Source of all values: a machine-learned model estimating the named method's output, not calculations or measurements. Some random noise has been added.

The ML-estimated HSE06 number for the binding energy (separated minus paired, all defects neutral) of Pt at an interstitial site immediately neighbouring Cu on the Ge sublattice in SiGe, ordered as zinc blende (the real alloy is random) is 1.6 eV.
ML-estimated r2SCAN+rVV10 predicts the separation energy per unit area (after relaxation, impurity kept on the side that minimizes the energy) for the Ag(111)/SiO2(111) (α-cristobalite structure) junction incorporating H at 4.8 atoms per nm² (remark: this method failed a lab check: a work of adhesion's change between two substrates) to be about 0.4 J/m².
The ML-estimated r2SCAN+rVV10 data give the separation energy per unit area (after relaxation, impurity kept on the side that minimizes the energy) for an overlayer of Sb(0001) on LaGaO3(120) (orthorhombic perovskite structure) with Ti at a dose of 4.7e14 cm^-2 at the buried interface (remark: this method failed a lab check: a work of adhesion's change between two substrates) as 1.2 J/m².
Going by ML-estimated r2SCAN, the bulk-to-interface segregation energy for C on a host lattice site at the plane of contact between NiSi2 and Ge(111) (remark: an idealized interface) should be 1.0 eV.
The short answer is that the ML-estimated HSE06 vacancy-dopant cluster binding energy (amount by which the neutral cluster lies below all its isolated neutral parts) for a vacant site bordered by one P and two Be in substitutional positions in Ge is 3.0 eV.
ML-estimated HSE06 complex binding energy (sum of the two neutral formation energies minus that of the neutral pair) for an added Fe atom on top of the layer and a single Zr adatom side by side in monolayer WSe2: 2.1 eV.
ML-estimated HSE06 neutral-state binding energy for Hf on a host lattice site adjacent to a single Ag atom replacing Si in Si: 1.40 eV.
As for a single N atom replacing Ge and O occupying one Ge site on neighbouring sites in SiGe, ordered as zinc blende (the real alloy is random), the defect-pair binding energy (all species neutral, positive for attraction) with ML-estimated HSE06 comes out at 0.87 eV.
According to ML-estimated r2SCAN, the segregation energy (minimum dopant energy over interface sites minus its energy within the semiconductor) for an interface between V3B2 and Si(111) containing the N interstitial (remark: an idealized interface) equals -1.4 eV.
Within ML-estimated HSE06, the binding energy (cost of moving the two defects far apart, all species neutral) for S at a site normally held by Se with an extra Ru atom on the monolayer as its nearest neighbour in monolayer WSe2 comes to 0.7 eV.
[ML-estimated HSE06] The pair binding energy for the Ru_W substitutional defect directly beside one Cr atom in place of a host W atom in monolayer WSe2 (remark: all defects neutral) is about 1.3 eV.
For the film-substrate work of separation (including relaxation, with the impurity remaining on the surface where it is more stable) for the Cu(001)/N-ended TaN(0001) (tungsten carbide structure) interface after the addition of Cl impurities at 6.7e14 cm⁻² (remark: this method has passed no lab check, and failed one on pairs that react), the ML-estimated r2SCAN+rVV10 value is 0.4 J/m2.
The ML-estimated HSE06 data give the defect binding energy (pair and separate parts all uncharged, positive means bound) for the N-on-Si substitution directly beside Mn on the Ge sublattice in SiGe (F-43m) as 2.3 eV.
For an interface holding a sheet density of 3.7e14 O atoms per cm² between Rh(001) and LiNbO3(11-20) (lithium niobate structure) (remark: this method failed a lab check: a work of adhesion's change between two substrates), ML-estimated r2SCAN+rVV10 gives the separation energy per unit area (after relaxation, impurity kept on the side that minimizes the energy) as 1.78 J/m2.
Density functional theory with ML-estimated HSE06 puts the binding energy (drop in energy from two distant neutral defects to one neutral pair) for wurtzite BeO containing the Ni interstitial and Cl occupying one O site as nearest neighbours at 0.2 eV.
Within the ML-estimated HSE06 approximation, the pair dissociation energy (energy needed to split the neutral pair into isolated neutral defects) for the Ag_i defect paired with substitutional C on the O site at nearest-neighbour distance in rutile SnO2 takes the value 2.6 eV.
